Neural-network predictions for real and hypothetical materials (not simulated directly)

We ran ML-HSE06 + SOC on the interface of Cd$_{0.5}$Zn$_{0.5}$S with Si$_{0.21875}$Ge$_{0.6875}$Sn$_{0.09375}$ (substrate: Ge(001)) (remark: this method failed a lab check) and found that its E$_{v}$(Zn$_{0.5}$Cd$_{0.5}$S) - E$_{v}$(Si$_{0.21875}$Ge$_{0.6875}$Sn$_{0.09375}$) is -1.97 eV. When the interface of Ga$_{0.4375}$Al$_{0.5625}$Sb with AlSb (substrate: InP(001)) is calculated with ML-HSE06 + SOC (remark: this method failed a lab check), the E$_{v}$(Al$_{0.5625}$Ga$_{0.4375}$Sb) - E$_{v}$(AlSb) is 0.22 eV. When GaSb0.4375P0.5625/Zn0.8125Mg0.1875Se on GaAs0.25P0.75(110) is calculated with ML-HSE06 + SOC (remark: this method failed a lab check), the E$_{v}$(GaSb$_{0.4375}$P$_{0.5625}$) - E$_{v}$(Zn$_{0.8125}$Mg$_{0.1875}$Se) is 1.37 eV. When AlSb/In0.4375Al0.5625As0.3125Sb0.6875 on InP0.5625Sb0.4375(001) is calculated with ML-HSE06 + SOC (remark: this method failed a lab check), the E$_{v}$(AlSb) - E$_{v}$(In$_{0.4375}$Al$_{0.5625}$As$_{0.3125}$Sb$_{0.6875}$) is -0.07 eV. When the interface of In$_{0.125}$Al$_{0.875}$As$_{0.4375}$P$_{0.5625}$ with Ga$_{0.9375}$Al$_{0.0625}$As (substrate: GaAs$_{0.9375}$P$_{0.0625}$(001)) is calculated with ML-HSE06 + SOC (remark: this method failed a lab check), the E$_{v}$(In$_{0.125}$Al$_{0.875}$As$_{0.4375}$P$_{0.5625}$) - E$_{v}$(Al$_{0.0625}$Ga$_{0.9375}$As) is -0.70 eV. We ran ML-HSE06 + SOC on the interface of Ga$_{0.3125}$In$_{0.6875}$As with Zn$_{0.5625}$Cd$_{0.3125}$Mg$_{0.125}$S$_{0.625}$Se$_{0.375}$ (substrate: InP(001)) (remark: this method failed a lab check) and found that its E$_{v}$(In$_{0.6875}$Ga$_{0.3125}$As) - E$_{v}$(Zn$_{0.5625}$Cd$_{0.3125}$Mg$_{0.125}$S$_{0.625}$Se$_{0.375}$) is 1.15 eV. We ran ML-HSE06 + SOC on the interface of InAs with InP$_{0.5625}$As$_{0.4375}$ (substrate: InSb(001)) (remark: this method failed a lab check) and found that its E$_{v}$(InAs) - E$_{v}$(InAs$_{0.4375}$P$_{0.5625}$) is 0.08 eV. We ran ML-HSE06 + SOC on the interface of Ga$_{0.1875}$In$_{0.8125}$As with AlSb$_{0.5}$As$_{0.5}$ (substrate: AlP$_{0.5}$Sb$_{0.5}$(110)) (remark: this method failed a lab check) and found that its E$_{v}$(In$_{0.8125}$Ga$_{0.1875}$As) - E$_{v}$(AlAs$_{0.5}$Sb$_{0.5}$) is 0.14 eV.